Approximate values from a learned model for known or invented materials.

According to ML-DFT-r2SCAN, amorphous Mg48Si46Sc6 oxide (remark: a learned potential made the glass) has an E_form of -2.98 eV atom⁻¹.